Rough figures, taken from calculations and perturbed at random.

The approximate HSE06 data give the VBM of Ge relative to Si0.25Ge0.75 for the interface of Ge on Si0.25Ge0.75(001) (remark: the alloy is an ordered stand-in) as about 0.25 eV.
The approximate r2SCAN prediction for the VBM of AlN relative to GaN of the interface of AlN on GaN(0001) is about -0.56 eV.
Based on approximate HSE06, the VBM of InAs relative to GaSb for the InAs/GaSb(001) interface is estimated at -0.40 eV.
The table lists the approximate HSE06 VBM of GaAs relative to Ge for the GaAs/Ge(001) heterointerface as -0.84 eV.
